According to ML-r2SCAN+U, WOs₄Mn₃Ba₈O₂₄ in Pm3̄m has a plasma frequency of 1.19 eV. According to ML-r²SCAN, the ScAs/GaAs(001) interface has a γ_int of 0.99 J m⁻². At the ML-r2SCAN with HSE06 band edges level, the K vacancy (V_K) in K₂Ti₄O₉ (potassium tetratitanate) in C2/m (remark: further charges may be stable) shows a (0/-) CTL above the VBM of 1.15 eV. According to ML-r²SCAN, Zn₂Ba₃ in P4/mmm has a predicted E_gap of 0.00 eV. According to ML-r2SCAN+rVV10, amorphous Al62H38 at 2.662 g/cm³ (remark: a learned potential made the glass) has a modulus of elasticity of 150 GPa. According to an ML model of a dielectric-dependent hybrid + SOC, the β-Al₀.₅In₀.₅GaO₃/β-AlGaO₃ interface on a (010) β-Al₀.₂₅Ga₁.₇₅O₃ substrate (remark: this method failed a lab check) has a conduction-band edge of β-AlGaO₃ above that of β-Al₀.₅In₀.₅GaO₃ of 1.26 eV. At the ML-r²SCAN level, the (0001) surface plane of Ni₄ScHfY₄ in R3̄ shows a workfunction of 2.83 eV. According to ML-HSE, MnY₃SbSe₃S₄ in P2₁ has a predicted E_gap of 1.80 eV. At the ML model of a dielectric-dependent hybrid + SOC level, the LaIn₀.₂₅Lu₀.₇₅O₃/AgTa₀.₇₅Sb₀.₂₅O₃ interface on a (001) SrTiO₃ substrate (remark: this method failed a lab check) shows a conduction-band edge of AgTa₀.₇₅Sb₀.₂₅O₃ above that of LaIn₀.₂₅Lu₀.₇₅O₃ of -2.82 eV. At the ML-r2SCAN+rVV10 level, the Ti(0001)–Y₂SiO₅(1̄11) (X2 oxyorthosilicate structure) interface (remark: this method failed a lab check) shows a W_sep of 1.95 J m⁻². According to ML-r²SCAN, a neutral Nb vacancy in AsNb3S6 in P63/mcm (Nb-rich) has a defect formation enthalpy ΔHf of 5.10 eV. According to ML-HSE, SnGa₂GeO₃F₆ in P1̄ has a predicted E_gap of 4.52 eV.